Estimates, from a fitted model

Columns: ML-estimated bulk modulus [GPa]; ML-estimated mean atomic volume [Å³]; ML-estimated melting temperature [kelvins]; ML-estimated enthalpy of formation [eV/atom]
Zn0.48Hg0.52Se (F-43m): 55 25.5 1254 -0.51
In<sub>0.4582</sub>Al<sub>0.0809</sub>Nb<sub>3</sub>Te<sub>4</sub>: 72 24.9 1608 -0.53
Fe2SmPC: 144 13.48 1713 -0.66
ZrCrS: 135 16.02 1997 -1.06
AlB<sub>2</sub>Rh<sub>2</sub>: 222 10.68 1702 -0.56
Eu<sub>7</sub>Ta<sub>2</sub>B<sub>2</sub>W<sub>2</sub>O<sub>24</sub>: 142 12.58 1810 -3.14
Mn<sub>2</sub>GaC: 146 11.54 1431 -0.15
Fe<sub>2</sub>GeO<sub>6</sub>S: 76 12.44 1178 -1.58
SiTiS<sub>4</sub>: 31.0 21.2 1177 -1.12
Sr3S4: 49.3 25.9 1543 -2.05
Cr<sub>2</sub>Cu: 162 12.41 1513 0.12
Cu<sub>0.2</sub>Co<sub>0.8</sub>CO<sub>3</sub> (R-3c): 111 9.64 1207 -1.45
Cu<sub>2</sub>Pd: 156 12.80 1323 -0.11
Ni6SnTe8 (R-3): 53 21.2 1105 -0.26
CeTi0.7V0.3O4: 164 12.59 1942 -3.43
Fe<sub>0.7</sub>Co<sub>0.3</sub>Sb<sub>2</sub>O<sub>4</sub>: 52 15.22 1074 -1.46